Machine-learned estimates follow: all values approximate what the named method would give, and none is a calculation or measurement. Some random noise has been added.

The entry for the nearest-neighbour configuration of Ru at an interstitial site and Sc at a site normally held by Si in SiGe (remark: all defects neutral) records the estimated HSE06 defect-defect binding energy as about 1.3 eV.
For Ge (Fd-3m) containing Re substituting for Ge and La substituting for Ge as nearest neighbours, estimated HSE06 gives the pair dissociation energy (energy needed to split the neutral pair into isolated neutral defects) as about 1.97 eV.
For Cr at a site normally held by Si directly beside an extra C atom between lattice sites in SiGe, we find the estimated HSE06 defect binding energy (pair and separate parts all uncharged, positive means bound) to be about 2.54 eV.
The predicted binding energy (separated minus paired, all defects neutral) for a defect pair in SiGe, ordered as zinc blende (the real alloy is random) with an interstitial Li atom next to the Fe-on-Si substitution, using estimated HSE06, is about 1.56 eV.
For the defect in Si (Fd-3m) made by adding the Ni_i defect to the dopant-decorated vacancy PV (remark: all defects neutral), we find the estimated HSE06 interstitial-to-cluster binding energy to be 3.73 eV.
Evaluating the pairing energy (isolated neutral defects minus neutral pair, positive if bound) for one Y atom in place of a host Si atom directly beside the V_Ge defect in SiGe, ordered as zinc blende (the real alloy is random) with estimated HSE06 gives about 3.1 eV.
Next is an extra Zn atom between lattice sites bound to a monovacancy with one Zn substituted in its first shell in germanium, where estimated HSE06 puts the trapping energy (energy released when the neutral cluster binds one more neutral interstitial) at about 4.18 eV.
Next is the Li_i defect attached to the vacancy-centred GaV cluster in germanium (remark: all defects neutral), where estimated HSE06 puts the interstitial trapping energy at about 1.4 eV.
For an extra Ag atom between lattice sites held at a vacancy whose nearest neighbours include four N in germanium, estimated HSE06 gives the capture energy (drop in energy on adding one neutral interstitial to the neutral cluster) as about 2.33 eV.
In estimated HSE06, the pair binding energy (energy of the isolated neutral defects minus that of the neutral pair) associated with SiGe, ordered as zinc blende (the real alloy is random) containing the Cd_Ge substitutional defect and Ru occupying one Si site as nearest neighbours is 0.5 eV.
What does estimated HSE06 give for the interstitial trapping energy of a vacancy decorated with one As on adjacent substitutional sites in Si (Fd-3m) after capturing one F atom in an interstitial position (remark: all defects neutral)? about 2.90 eV.
We report the estimated HSE06 neutral binding energy (referenced to the two isolated neutral defects, positive if pairing is favoured) for an interstitial Cu atom and a single C atom replacing Ge in adjacent positions in the SiGe lattice as 0.0 eV.
With exchange and correlation described by estimated HSE06, the attachment energy (one extra neutral interstitial joining a neutral cluster, positive if bound) for the Cl_i defect held at a vacancy whose nearest neighbours include two B in silicon is 4.6 eV.
For interstitial Hf in the first coordination shell of one Ni atom in an interstitial position in Si, the defect binding energy (pair and separate parts all uncharged, positive means bound) expected from estimated HSE06 is 1.02 eV.
